According to ML-r2SCAN with spin–orbit coupling, triclinic HgP2 (P1) has a conduction spin splitting of 5.2 meV.
According to ML-r2SCAN+rVV10, indium-arsenic-tellurium glass (18 at.% In, 35 at.% As and 47 at.% Te) (remark: a learned potential made the glass) has a mean coordination of 3.0.